These calculated values have been blurred a little, so none is exact.

Here the conduction band lineup (PdS2 measured from HfSSe) for palladium disulfide/HfSSe bilayer is given by approximate r2SCAN+rVV10 with HSE06 band edges as about 1.11 eV.
The entry for the Si-decorated Cu Σ5(210) grain boundary (one Si in void 1, one substituting for Cu at the compressed site) records the approximate r2SCAN (Ansatz, relaxing) segregation energy per defect as -0.36 eV.
We consider Sb_Si at the a-Pt0.50Si0.50/Si contact (sample 2, plane 1, site 1, neighbours: 2 Pt, 2 Si), for which the approximate r2SCAN (VASP, relaxed, k points: 4, spin orbit: False) electron barrier height shift is about -0.2 eV.
Density functional theory with approximate PBE0 puts the acceptor level (0/-1) above Ev for Hf on Al's site next to a vacancy of N in wurtzite AlN (P63mc) at about 4.9 eV.
The value we adopt for the approximate HSE06 hybrid DFT metastable donor level (+1/0) below Ec of the magnesium–lithium complex (Mg_Hf–Li_i) in monoclinic hafnium(IV) oxide (P2_1/c) (remark: the host may rearrange around Mg_Hf–Li_i(+1)) is 4.8 eV.
Note that the approximate HSE06 + spin-orbit coupling conduction band lineup (In0.375Al0.3125Ga0.3125As measured from InP) for InP/In0.375Al0.3125Ga0.3125As on InP(110) is about 0.23 eV.
When 1L-WSi2N4 supported on chromium(100) is treated with approximate r2SCAN+rVV10, the unrelaxed separation energy per unit area is 1.72 J m⁻².
Using approximate HSE06 hybrid DFT, we find that the energy barrier for migration within the (0 0 1) plane for Hf migration by the interstitial mechanism in GeO2 (P42/mnm, rutile, charge +2) (remark: At the lowest form or the saddle a carrier is only weakly bound, and spreads over much of the supercell) is 3.3 eV.
The approximate HSE06 hybrid DFT migration barrier for 3D percolation for diffusion of interstitial hydrogen in Y2O3 (yttrium sesquioxide) (Ia-3, bixbyite, 1+ charge state) is about 0.79 eV.
The approximate r2SCAN meta-GGA result for the E(solute at interface) − E(solute in bulk GaN) of the B-for-Ga or B-for-In substitution at the heterointerface of In0.25Ga0.75N on (0001)-oriented GaN (areal density 0.71 × 10¹⁴ cm⁻²) is about -0.38 eV.
Approximate r2SCAN meta-GGA puts the grain boundary segregation energy for the lowest-energy site for Cr solute in Au at 800 K at about -0.31 eV.
With approximate HSE06 hybrid DFT, the metastable double donor level (+2/+1) below Ec for Zr on Ga's site next to a vacancy of O in beta-Ga2O3 (C2/m) is about 2.0 eV.
The migration energy along [0 0 1] for migration of the As_N–V_N pair in Si3N4 (trisilicon tetranitride) (P6_3/m, β-phase, 1+ charge state), according to approximate r2SCAN meta-GGA, is about 4.75 eV.
Here the E(solute at interface) − E(solute in bulk Si0.5Ge0.5) for the Si0.5Ge0.5/Si(111) heterostructure with an interfacial Ge or Si atom replaced by C (areal density 1.95 × 10¹⁴ cm⁻²) (remark: the alloy is an ordered stand-in) is given by approximate HSE06 hybrid DFT as about -0.11 eV.
